* Ba(OH)2·3H2O [Pnma]: ML-r2SCAN+rVV10 mean electron mass 0.49 electron masses